Surrogate-model predictions

formula	method	remark	work of separation [J/m²]
Ir₂P(111) (Fm3̄m)/CdCN₂(011̄2) (R3̄m)	ML-predicted r²SCAN+rVV10	this method failed a lab check: work of separation	1.11
Zr₅Te₄(110) (I4/m)/YCu₅(101̄0) (P6/mmm)	ML-predicted r²SCAN+rVV10	-	1.61
ThO₂(110) (Fm3̄m)/SrMoO₄(001) (I4₁/a)	ML-predicted r²SCAN+rVV10	-	1
Ti₆Ge₅(011) (Ibam)/CaI₂(0001) (P3̄m1)	ML-predicted r²SCAN+rVV10	this method failed a lab check: work of separation	0.29
CuAl(001) (C2/m)/ScSb(100) (Fm3̄m)	ML-predicted r²SCAN+rVV10	-	1.98
Cmcm VB(010) on P6/mmm LaGa2(10-12)	ML-predicted r²SCAN+rVV10	-	3.23
Cu₂O(111) covered by Pb(001)	ML-predicted r²SCAN+rVV10	this method failed a lab check: a work of adhesion's change between two substrates	1.11
NbC(110) covered by Hf(0001)	ML-predicted r²SCAN+rVV10	this method has passed no lab check, and failed one on pairs that react	4.96
Cu₂SiS₃(010) (Cc)/Sr₃BiN(110) (Pm3̄m)	ML-predicted r²SCAN+rVV10	-	1.17
Bi(011̄2) (R3̄m)/PdHg(101) (P4/mmm)	ML-predicted r²SCAN+rVV10	-	1.34
Nb₃Al₂C(110) (P4₁32)/BaTiO₃(112̄0) (R3m)	ML-predicted r²SCAN+rVV10	this method failed a lab check: work of separation	1.99
P63/mmc Sr(10-11) on I4/mcm CoSn2(100)	ML-predicted r²SCAN+rVV10	-	2.21
ZnSnP₂(100) (I4̄2d)/Sr₂TiO₄(001) (I4/mmm)	ML-predicted r²SCAN+rVV10	-	0.32
GeO₂(110) (P4₂/mnm)/CuCrO₂(011̄2) (R3̄m)	ML-predicted r²SCAN+rVV10	-	1.99
R-3m CaCN2(01-12) on Pnma SrCaSn(100)	ML-predicted r²SCAN+rVV10	-	0.71
P-3m1 BaMg2Sb2(10-11) on Fm-3m CaO(100)	ML-predicted r²SCAN+rVV10	-	0.55
VC(110) covered by Ir(001)	ML-predicted r²SCAN+rVV10	this method has passed no lab check, and failed one on pairs that react	5.55
P4/mbm Mo3B2(110) on Pm-3n V3Sb(110)	ML-predicted r²SCAN+rVV10	-	6.44
ThNi₂(0001) (P6/mmm)/BeSe(110) (F4̄3m)	ML-predicted r²SCAN+rVV10	this method failed a lab check: work of separation	1.86
LaS(100) (Fm3̄m)/CaIn₂P₂(0001) (P6₃/mmc)	ML-predicted r²SCAN+rVV10	this method failed a lab check: work of separation	1.44
I4/mmm Y2BiO2(101) on Fm-3m PbTe(111)	ML-predicted r²SCAN+rVV10	this method failed a lab check: work of separation	0.7
P63/mmc WSe2(0001) on P4/nmm BaHI(001)	ML-predicted r²SCAN+rVV10	-	0.19
K₂O(111) (Fm3̄m)/Ba₂Bi₂O₅(101̄) (P2₁/c)	ML-predicted r²SCAN+rVV10	-	0.58
P42/mnm RuO2(101) on P-3m1 Ni2In3(10-10)	ML-predicted r²SCAN+rVV10	-	1.97
Ta₅Si₃(110) (I4/mcm)/InAs(110) (F4̄3m)	ML-predicted r²SCAN+rVV10	this method failed a lab check: work of separation	2.39
TiSi₂(111) (Fddd)/BaHI(001) (P4/nmm)	ML-predicted r²SCAN+rVV10	this method failed a lab check: work of separation	0.3
Dy(0001) (P6₃/mmc)/HfO₂(111) (Fm3̄m)	ML-predicted r²SCAN+rVV10	this method failed a lab check: work of separation	2.1
Bi₂O₂Se(112) (I4/mmm)/RbSmO₂(101̄1) (R3̄m)	ML-predicted r²SCAN+rVV10	-	0.88
Ni₃Se₂(112̄0) (R32)/Cu₂O(110) (Pn3̄m)	ML-predicted r²SCAN+rVV10	this method failed a lab check: work of separation	2.33
NiB(010) (Cmcm)/ZnGa₂Te₄(001) (I4̄)	ML-predicted r²SCAN+rVV10	this method failed a lab check: work of separation	1.28
HgPo(100) (Fm3̄m)/Bi₂Te₃(0001) (R3̄m)	ML-predicted r²SCAN+rVV10	this method failed a lab check: work of separation	0.33
Ti₆O(101̄0) (P3̄1c)/Co₂B(101) (I4/mcm)	ML-predicted r²SCAN+rVV10	-	4.89